Estimated by a model fitted to DFT

surrogate HSE06 run on bixbyite Y2O3, nearest-neighbour pair of Ta at a site normally held by Y and an empty Y lattice site finished: reaction energy gain for Ta_Y(+2) + v_Y(0) → Ta_Y–v_Y(+2) = 0.68 eV